Estimates for ideal, clean interfaces

P21/c MoO2(10-1) on Fm-3m CoSi2(110) by ML-estimated r²SCAN+rVV10 => interfacial work of separation 1.95 J/m2